ML-r²SCAN predicts that the (110) surface of Ti5Si5Se4S (space group Pnma) has an E<sub>vac</sub> − E<sub>F</sub> of 4.5 eV.
an ML model of a learned potential gives amorphous Ge44Sb4Te52 a mass per unit volume of 5.5 g/cm3.
ML-r²SCAN gives non-crystalline As<sub>48</sub>P<sub>3</sub>Te<sub>21</sub>Se<sub>28</sub> (at.%) (remark: a learned potential made the glass) a static relative permittivity ε<sub>r</sub> of 16.
ML-r²SCAN predicts that non-crystalline (SiO<sub>2</sub>)<sub>0.587</sub>(P<sub>2</sub>O<sub>5</sub>)<sub>0.174</sub>(SnO<sub>2</sub>)<sub>0.216</sub>(Ga<sub>2</sub>O<sub>3</sub>)<sub>0.024</sub> (remark: a learned potential made the glass) has a static relative permittivity ε<sub>r</sub> of 5.5.
ML-HSE06 predicts that Ca<sub>3</sub>Y(BO<sub>3</sub>)<sub>3</sub>(11-20) (space group R-3) (from the bulk band edges) has an ionization potential (IP) of 5.6 eV.
ML-r²SCAN+rVV10 predicts that MgIn5AgAu3 (space group P-3m1) has a B<sub>0</sub> of 74 GPa.
ML-HSE06 + SOC predicts that the interface of ZnSTe (31.25% Te) with In<sub>0.3125</sub>Al<sub>0.1875</sub>Ga<sub>0.5</sub>As<sub>0.4375</sub>P<sub>0.5625</sub>, pseudomorphic on In<sub>0.375</sub>Ga<sub>0.625</sub>As(001) (remark: this method failed a lab check) has a hole barrier from ZnS<sub>0.6875</sub>Te<sub>0.3125</sub> into In<sub>0.3125</sub>Al<sub>0.1875</sub>Ga<sub>0.5</sub>As<sub>0.4375</sub>P<sub>0.5625</sub> of -0.2 eV.
ML-r²SCAN+rVV10 gives Fm-3m ScSe(100) deposited on Pnma YScS<sub>3</sub>(001) (remark: this method failed a lab check) a work per unit area to separate the interface into two free surfaces of 1.0 J m⁻².